Properties predicted by machine learning for possibly hypothetical materials

Task: estimate the ML-r2SCAN with hybrid band edges result for amorphous DyYO3 on Ge (remark: a learned potential made the glass; this method failed a lab check; 4f levels left out).
Answer: conduction band discontinuity (barrier for electrons) 2.47 eV